Machine-learning estimates, not calculations

TmMg(100)/AgYTe$_2$(100) interface by ML-predicted r2SCAN+rVV10 (remark: this method failed a lab check: work of separation) -> work of separation 1.89 J/m²
KI(100)/Sc$_2$O$_3$(100) interface by ML-predicted r2SCAN+rVV10 -> work of separation 0.73 J/m²
hexagonal Co(0001)/YP(100) interface by ML-predicted r2SCAN+rVV10 -> work of separation 2.16 J/m²
LaCu$_2$(10$\bar{1}$1)/Ta(100) interface by ML-predicted r2SCAN+rVV10 -> work of separation 2.89 J/m²
ScPt$_3$(100)/ScGe$_2$(010) interface by ML-predicted r2SCAN+rVV10 -> work of separation 4.14 J/m²
C2/c LiTa3O8(010) on Pnma SrCaSi(100) by ML-predicted r2SCAN+rVV10 -> work of separation 1.58 J/m²
Nb$_5$N$_6$(0001)/LuRh$_2$(111) interface by ML-predicted r2SCAN+rVV10 -> work of separation 4.5 J/m²
LuRh$_2$(100)/Ag(110) interface by ML-predicted r2SCAN+rVV10 -> work of separation 2.8 J/m²
P63/mmc PtSb(10-10) on Pm-3m LaPd3(100) by ML-predicted r2SCAN+rVV10 -> work of separation 2.46 J/m²
DyH$_2$(111)/Al$_2$TiO$_5$(010) interface by ML-predicted r2SCAN+rVV10 (remark: this method failed a lab check: work of separation) -> work of separation 1.5 J/m²
SrSn(001)/ScAl$_3$(110) interface by ML-predicted r2SCAN+rVV10 -> work of separation 1.38 J/m²
Ag$_3$Sn(001)/TaB(111) interface by ML-predicted r2SCAN+rVV10 -> work of separation 2.3 J/m²
Sr$_4$P$_2$O(001)/IrF$_3$(10$\bar{1}$1) interface by ML-predicted r2SCAN+rVV10 -> work of separation 3.26 J/m²
CoGe$_2$(201)/Hf$_2$Si(211) interface by ML-predicted r2SCAN+rVV10 -> work of separation 3.21 J/m²
VRh$_3$(100)/LaNi$_2$(111) interface by ML-predicted r2SCAN+rVV10 -> work of separation 3.31 J/m²
MoN(10$\bar{1}$0)/BaMg$_2$Sb$_2$(0001) interface by ML-predicted r2SCAN+rVV10 (remark: this method failed a lab check: work of separation) -> work of separation 1.29 J/m²